Q: What does ML-r²SCAN give for Ca7HgCd8Te8Se8 in P1?
A: The high-frequency dielectric constant ε∞ (r2SCAN) is 6.16.

Task: estimate the ML-r2SCAN+rVV10 with HSE06 band edges result for an antimony-site vacancy in ZnInSbTe in P-4 (remark: further charges may be stable).
Answer: (0/-1) CTL above the VBM 0.45 eV

Task: estimate the ML-r2SCAN with HSE06 band edges result for titanium-site niobium in La2TiO5 in Pnma (remark: further charges may be stable).
Answer: (0/-1) CTL above the VBM 4.65 eV

Q: What does ML-r2SCAN+rVV10 give for B16H12BrMnN2O3S in P-1?
A: The hole effective mass is 20.2 m0.

Task: estimate the ML-HSE result for glassy Se-S-Sb-Ge (29 at.% S, 14 at.% Sb and 11 at.% Ge, balance Se) (remark: a learned potential made the glass).
Answer: predicted band gap excluding tail states 2.16 eV

Task: estimate the ML-r²SCAN result for a film of PtGe on CdTe (001).
Answer: interface energy 0.78 J/m2

Q: What does ML-r2SCAN+U give for Bi2Mg6O9 in Aem2 (remark: without LO-TO splitting)?
A: The top zone-centre optical mode is 683 1/cm.

Q: What does ML-r2SCAN+rVV10 with HSE06 band edges give for LaPd3 (100)/CaPdF6 (01-12) (remark: this method failed a lab check)?
A: The n-type Schottky barrier height is 0.79 eV.